Approximate values from a learned model for possibly hypothetical materials (not first-principles results)

TmKO₂ (No. 166) / ML-r2SCAN shifted to the HSE06 gap / RI at 589 nm (along c) 1.78
Fe₁₀Rb₆Cs₉Cl₂₇F₁₈ (No. 2) / ML-r2SCAN + spin-orbit coupling / α (VB spin splitting) 0.0000 eV Å